Machine-learning estimates, not calculations

Calculations on a F interstitial adjacent to a Li interstitial in silicon with ML-estimated hybrid DFT (HSE06) yield a complex binding energy (positive means attraction) for (F_i-Li_i)^2+ from F_i^1+ + Li_i^1+ of -0.14 eV.
Calculations on Zn on C's site next to interstitial H in 4H-SiC (P63mc) with estimated hybrid DFT (HSE06) yield a complex binding energy (positive means attraction) for neutral defects of 3.1 eV.